## C20H28S4 [P-1]
ML-r2SCAN+rVV10 results
ΔH_f: -0.06 eV atom⁻¹